Calculated results with some random noise added

crystal	space group	system	theory	remark	result
zircon (ZrSiO4)	-	complex of oxygen-site fluorine and oxygen-site fluorine (F_{O}–F_{O})	approximate HSE06	F_O–F_O(0) has rearranged away from the named sites; the host may rearrange around F_O–F_O(0); the host may rearrange around F_O(-1)	binding energy of the complex for F_{O}^{-1} + F_{O}^{+1} ⇌ (F_{O}–F_{O})^{0} (positive means attraction) 0.48 eV
β-Ga2O3	C2/m	Hf on Ga's site next to Zr on Ga's site	approximate HSE06	-	binding energy of the complex for neutral pair from neutral constituents (positive means attraction) -0.45 eV
monoclinic HfO2	P2_1/c, monoclinic	complex of hafnium-site yttrium and hafnium-site scandium (Y_{Hf}–Sc_{Hf})	approximate HSE06	the host may rearrange around Sc_Hf–Y_Hf(+2); the host may rearrange around Sc_Hf(+1); the host may rearrange around Y_Hf(+1)	binding energy of the complex for Sc_{Hf}^{+1} + Y_{Hf}^{+1} ⇌ (Sc_{Hf}–Y_{Hf})^{+2} (positive means attraction) 0.97 eV
rutile SnO2	P42/mnm	In on Sn's site next to Sb on Sn's site	approximate HSE06	-	binding energy of the complex for n-type limit, E_F = E_c (positive means attraction) 0.64 eV